These notes report only estimates from a machine-learned model of what the named methods would give, not calculations or measurements. Some random noise has been added.

The short answer is that the surrogate HSE06 hybrid DFT complex binding energy for neutral pair from neutral constituents (isolated defects minus complex) for the Nb-N pair (Nb_{Ge}–N_{Si}) in zinc-blende SiGe (ordered arrangement of the alloy atoms) is 2.3 eV.
As for Ca (111) on TiN (110) (rock salt structure) with a sheet density of 5.0e14 H atoms per cm² between them (remark: this method has passed no lab check, and failed one on pairs that react), the work of separation after relaxation with surrogate r2SCAN+rVV10 comes out at 2.8 J/m^2.
Modelling boron in an interstitial position adjacent to a phosphorus substitutional on sulfur in 2H-MoS2 (#194) with surrogate HSE06 hybrid DFT, one finds that the binding energy (energy released on pairing) for neutral defects is 2.2 eV.
This section concerns Pd (111) deposited over B at a coverage of 1/2 ML on Si2N2O (110) (sinoite structure) (remark: not checked against measurements), whose interfacial work of separation (both surfaces relaxed, impurity retained by the one that binds it more strongly) in surrogate r2SCAN meta-GGA is 1.56 J/m^2.
[surrogate r2SCAN meta-GGA] The relaxed work of adhesion for a layer of W (110) on a substrate of Ta-terminated TaN (10-12) (tungsten carbide structure) with 11.7 atoms/nm² of B sandwiched between them (remark: not checked against measurements) is about 4.8 J/m^2.
For the Pt (001)/SiO2 (111) (α-cristobalite structure) stack with 1.9 atoms/nm² of F between the layers (remark: this method failed a lab check: a work of adhesion's change between two substrates), the relaxed work of separation (impurity left on the energetically preferred surface) expected from surrogate r2SCAN+rVV10 is 0.6 J/m^2.
We consider the vacancy-centred BiB3V cluster in diamond-cubic Ge (Fd-3m) (remark: all defects neutral), for which the surrogate HSE06 hybrid DFT total vacancy-dopant binding energy is 1.9 eV.
With exchange and correlation described by surrogate r2SCAN+rVV10, the relaxed interfacial work of separation for Cu (111) deposited over H impurities at 6.4e14 cm⁻² on LiTaO3 (10-10) (lithium niobate structure) (remark: this method failed a lab check: a work of adhesion's change between two substrates) is about 0.70 J/m^2.
For a system consisting of a single Be atom replacing Ge at the interface of Ge (001) with an overlayer of VNi2 (remark: an idealized interface), the surrogate r2SCAN meta-GGA segregation energy (negative when the best interface site is more stable than a site inside the semiconductor) is -0.98 eV.
Method: surrogate r2SCAN+rVV10; property: work of separation (relaxed, with the impurity staying on whichever surface gives the lower energy); structure: In (101) bonded to MgF2 (110) (rutile structure) with 0.64 ML of B in between (remark: this method failed a lab check: a work of adhesion's change between two substrates); value: 0.4 J/m^2.
The surrogate r2SCAN meta-GGA functional places the segregation energy for Mo at an interstitial site at the interface between Ca5Ge3 and Si (001) (remark: an idealized interface) at about -1.7 eV.
The surrogate HSE06 hybrid DFT number for the complex binding energy (neutral pair from neutral constituents, positive means attraction) of interstitial Ta next to interstitial W in zinc-blende GaAs (F-43m) is about 1.60 eV.
